None of the values below was calculated or measured; each is a machine-learned estimate of what the named method would yield. Some random noise has been added.

We report the estimated r2SCAN bulk-to-interface segregation energy for an extra N atom between lattice sites sitting between the Sb film and the Si(111) surface (remark: an idealized interface) as -1.0 eV.
System: the nearest-neighbour pair of interstitial Pt and the Ru_i defect in SiGe, ordered as zinc blende (the real alloy is random); functional: estimated HSE06; pair dissociation energy (energy needed to split the neutral pair into isolated neutral defects): about 0.9 eV.
With the estimated HSE06 functional, the capture energy (drop in energy on adding one neutral interstitial to the neutral cluster) for the Li_i defect held at a cluster of one Te substituted next to a vacancy in germanium works out to 1.68 eV.
For the neutral-pair binding energy of the Zn_i defect as a nearest neighbour of vanadium on the Si sublattice in SiGe (F-43m), estimated HSE06 yields 3.0 eV.
The entry for one Zr atom in place of a host Ce atom with an interstitial C atom as its nearest neighbour in CeO2 records the estimated HSE06 neutral-state binding energy as 2.98 eV.
The sequential binding energy (energy with which the preformed neutral cluster holds one further neutral interstitial) for a cluster of three Se substituted next to a vacancy in germanium after capturing an interstitial Cl atom, according to estimated HSE06, is 3.2 eV.
